{"formula": "a-Si0.69Y0.2Mg0.11O1.258N0.355", "xc": "ML-HSE06", "remark": "a learned potential made the glass", "predicted electronic band gap taking tail states into account [eV]": 4.71}
{"formula": "cubic intermetallic TiPdRu2", "sg": "No. 225", "case": "(331) slab", "xc": "ML-GGA-PBEsol", "workfunction [eV]": 4.55}
{"formula": "monoclinic Cu4OI2", "sg": "No. 8", "xc": "ML-HSE06", "static dielectric constant": 10.1}
{"formula": "cubic CuSi12Ir16Pd", "sg": "No. 221", "xc": "ML-r²SCAN", "plasma frequency ω_p [eV]": 4.13}